Machine-learning estimates, not calculations

According to ML-estimated r2SCAN+rVV10, P63/mmc NiSb(10-10) on I4/m CsAgO(101) (remark: this method failed a lab check: work of separation) has a work of separation of 0.42 J/m².
According to ML-estimated r2SCAN+rVV10, the rhombohedral NaTmS2(10-14)/tetragonal Si3Ge(110) [diamond structure (100)] interface has a work of separation of 1.12 J/m².